Estimates, from a fitted model

# ML-estimated melting point [kelvin]; ML-estimated Young's modulus E [GPa]
ReTe3Br8 is 531 18.1
K3BiCl6 is 763 19.6
K0.8Bi1.2O3 is 1199 81
EuGd is 1203 29.6
Hg4CdNd2Se8 is 1152 48.6
Cr0.38Ru0.62 is 1842 283
Nd2Pt2O5 is 2005 165
La2Li17 is 496 13.9
PbBr4 (space group P21/c) is 395 13.0
Ge7P6 is 921 76
In2Co3Se2 (space group R-3m, #166) is 1147 115
Li3Ca2InF10 is 1132 76
NaSmO2 is 2156 130
SnBrCl is 506 24.2
Zn(MnO4)2 is 640 40.4
Sr6Eu(ClF6)2 (space group P-6, #174) is 1413 77